Estimated by a model fitted to DFT

HfO₂ (space group Pca2₁), lutetium on the hafnium site paired with a hafnium-site vacancy by surrogate DFT-HSE06 → Eb (Lu_Hf⁻¹ + V_Hf⁻⁴ → (Lu_Hf-V_Hf)⁻⁵, positive if bound) -0.48 eV
monoclinic ZrO2 (space group P21/c), Mg on Zr's site next to a vacancy of Zr by ML-estimated DFT-HSE06 → Eb (Mg_Zr⁻² + V_Zr⁻² → (Mg_Zr-V_Zr)⁻⁴, positive if bound) 0.16 eV
diamond cubic Si (space group Fd-3m), Pd on Si's site next to Pd on Si's site by surrogate DFT-HSE06 → Eb (Pd_Si⁻¹ + Pd_Si⁻¹ → (Pd_Si-Pd_Si)⁻², positive if bound) 1.04 eV
β-Ga₂O₃ (space group C2/m), diffusion of interstitial iron, neutral charge state by estimated DFT-r2SCAN → migration barrier 0.13 eV
low quartz (SiO₂), gallium on the silicon site paired with hydrogen in an interstitial position by estimated DFT-HSE06 → Eb (Ga_Si⁻¹ + Hᵢ⁻¹ → (Ga_Si-Hᵢ)⁻², positive if bound) -0.81 eV
zincblende CdTe (space group F4̄3m), diffusion of interstitial nitrogen, 1+ charge state by ML-DFT-r2SCAN → migration barrier 0.8 eV
beta-Si₃N₄, lithium on the silicon site paired with carbon in an interstitial position by estimated DFT-HSE06 (remark: shallow levels aren't counted) → ε(−3/−5) − Ev 5.34 eV
wurtzite AlN, boron on the aluminum site paired with selenium on the nitrogen site by ML-estimated DFT-HSE06 → Eb (Fermi energy at the valence band edge, positive if bound) 1.06 eV
4H-SiC (space group P6₃mc), vacancy-assisted diffusion of substitutional zirconium on silicon sites, 2- charge state by ML-estimated DFT-HSE06 → migration barrier 3.69 eV
bixbyite In2O3 (space group Ia-3), Cd on In's site next to Sn on In's site by ML-predicted DFT-HSE06 → Eb (Fermi energy at the conduction band edge, positive if bound) 0.47 eV
ZnGaInO₄ (space group P2/m), aluminum on the gallium site paired with boron on the indium site, an ordered alloy by ML-estimated DFT-HSE06 → Eb (Fermi energy at the conduction band edge, positive if bound) 0.03 eV
wurtzite GaN (space group P6₃mc), chromium in an interstitial position paired with interstitial nitrogen by ML-predicted DFT-HSE06 → Eb (Crᵢ⁺² + Nᵢ⁺¹ → (Crᵢ-Nᵢ)⁺³, positive if bound) 0.26 eV